These calculated values have been blurred a little, so none is exact

approximate HSE run on tetragonal GeO₂, defect pair of an antimony atom occupying a germanium lattice site and an oxygen vacancy (remark: at or just beyond a band edge in HSE06) finished: (1+/0) donor level above the valence band = 3.83 eV
approximate r²SCAN run on rutile SnO₂, iron interstitial migration, charge state +3, unpaired electrons: 5 finished: migration barrier along [0 0 1] = 0.3 eV